# A fitted model's guesses for known or invented materials (not first-principles results)

When the (10-10) surface plane of CaMg3SnP4 (calcium magnesium tin phosphide) [P3, #143] (from the bulk band edges) is calculated with ML-r2SCAN, the ionization potential is 4.37 eV.
We ran ML-r²SCAN+U on the (110) surface plane of NiMoO4 (nickel molybdenum oxide) [C2/m, #12] (from the bulk band edges) and found that its ionization potential is 7.55 eV.
When the (02-21) surface plane of Ag3GaSe2 (silver gallium selenide) [R32, #155] (from the bulk band edges) is calculated with ML-r2SCAN, the ionization potential is 5.14 eV.
We ran ML-HSE06 on the (0001) surface of ScMoSi62 [R3m] (from the bulk band edges) and found that its ionization potential is 4.84 eV.
We ran ML-HSE06 on the (001) surface plane of Sr2Si (strontium silicide) [Pnma, #62] (from the bulk band edges) and found that its ionization potential is 2.52 eV.
We ran ML-HSE06 on Sr3SbP (010) [Pnma, #62] (from the bulk band edges) and found that its ionization potential is 3.33 eV.
When MnVO4·H2O (1-10) [P-1, #2] (from the bulk band edges) is calculated with ML-r²SCAN+U, the ionization potential is 6.94 eV.
We ran ML-HSE06 on the (010) surface of CrO3 [Cmcm] (from the bulk band edges) and found that its ionization potential is 9.41 eV.
We ran ML-HSE06 on the (21-31) surface of Be21Zn3As4P12 [R3] (from the bulk band edges) and found that its ionization potential is 4.92 eV.
When the (0001) surface plane of CoSc2F9 (cobalt scandium fluoride) [P-3m1, #164] (from the bulk band edges) is calculated with ML-r²SCAN+U, the ionization potential is 10.87 eV.
When SiSn3Ge2O12 (010) [P-1, #2] (from the bulk band edges) is calculated with ML-HSE06, the ionization potential is 9.09 eV.
When the (100) surface of LiCuIn2Se4 [I-4] (from the bulk band edges) is calculated with ML-HSE06, the ionization potential is 6.03 eV.